# A fitted model's guesses for materials that may not exist (not simulated directly)

* FeZn4Al2 [R-3m]: ML-r2SCAN meta-GGA magnetic energy difference ΔE = E_other − EFM (lowest-energy other order) -19 meV per magnetic atom
* NiTi2O5 [Cmcm]: ML-r²SCAN+U magnetic energy difference ΔE = E_other − EFM (lowest-energy other order) -5 meV per magnetic atom